Rough figures, taken from calculations and perturbed at random.

The approximate r²SCAN number for the solute-vacancy binding energy (positive if they attract) of vacancy-mediated Ni diffusion on the Cu sublattice in Cu is about 0.1 eV.
Approximate HSE06+SOC predicts the hole barrier from the first layer into the second for In0.3125Ga0.6875As/Al0.1875Ga0.8125As on GaAs(001) to be about 0.2 eV.
Within approximate r²SCAN, the top of the highest hop in which the guest moves for vacancy-mediated Ga diffusion on the Ta sublattice in rock-salt TaC (Fm-3m) (remark: The lowest form has the vacancy as far from the guest as the definition allows, so they may repel, and be kept together only by the definition) comes to 0.92 eV.
In this work, the partition energy (inside Si0.5Ge0.5 less inside Si) for substitutional Sb on Ge or Si sites at the Si0.5Ge0.5/Si(110) interface (1.19×10¹⁴ per cm²) (remark: the alloy is an ordered stand-in) at the approximate HSE06 level is about 0.1 eV.
The entry for I4/m Zr5Te4(100) on Fm-3m PbSe(110) (remark: this method failed a lab check: work of separation) records the approximate r²SCAN+rVV10 work of separation as about 0.26 J/m².
The approximate HSE06+SOC shift of the electron barrier for the Ga_Ge substitutional defect with 5 Ti, 2 Ge and 1 Si neighbours in the a-Ti0.50(Si,Ge)0.50 contact layer on Si0.5Ge0.5 (site 11 of sample 11) is -0.01 eV.
[approximate r²SCAN] The segregation energy (from the interior of Si) for Zn substituting for Si at the interface between GaP and the Si(001) substrate (0.84×10¹⁴ per cm²) is -1.3 eV.
In the approximate PBE0 description of Sc on Zr's site next to Si on Zr's site in monoclinic ZrO2 (P21/c) (remark: some electrons of Sc_Zr–Si_Zr(-2) may be the host's own), the binding energy (positive if they attract) (Sc_Zr(-1) + Si_Zr(-1) → Sc_Zr–Si_Zr(-2)) is 0.30 eV.
